ML estimates for real and hypothetical materials:

Calculations on the Mn2Ga5–AlGaN2(0001) interface with ML-r2SCAN with HSE06 band edges (remark: this method failed a lab check) yield an electron injection barrier of 1.80 eV. Calculations on 2L-HfNI with ML-r2SCAN+rVV10 (remark: this method failed a lab check) yield a work of adhesion of 0.277 J/m². With ML-r2SCAN+rVV10, we obtain for the (001) Be2AsI surface (Pmmn, #59) an ionization potential of 5.14 eV. Calculations on a (010) slab of CeSi (cerium monosilicide) (Cmcm, #63) with ML-DFT (r2SCAN) yield a r2SCAN-calculated adsorption energy E_ads for CO of -1.79 eV. With ML-DFT (r2SCAN), we obtain for a neutral V_O center in Sr2ZrO3 (strontium zirconium oxide) (Immm, #71) (under oxygen-rich conditions) an energy of formation of 6.67 eV. With ML-r2SCAN on a learned potential's paths, we obtain for Nb migration by the interstitial mechanism in K3Nb8O21 (P63/mcm) (path: the easiest) a migration energy barrier of 2.39 eV. With ML-DFT (r2SCAN), we obtain for the ZrSi2–GaN(0001) interface an interface energy E_int of 0.62 J/m². Calculations on InCrF6 (indium chromium fluoride) (C2/m, #12) (300 K) with ML-r2SCAN+rVV10 yield a κ_lat without phonon-isotope scattering of 4.7 W/m-K. Calculations on Li4NiO4 (lithium nickel oxide) (P-1, #2) with ML-r2SCAN+U and HSE06 yield a static relative permittivity of 9.5. Calculations on the (11-20) surface of Ga4SnC4 (P63mc) with ML-DFT (r2SCAN) yield a γ_surf of 1.32 J/m². Calculations on LaRbGeTe4 (P2_1/m, #11) with ML-hybrid DFT (HSE06) yield an estimated band gap E_g of 1.14 eV. With ML-DFT (r2SCAN), we obtain for LaSe3 (lanthanum selenide) (Cmcm, #63) a G of 23.7 GPa.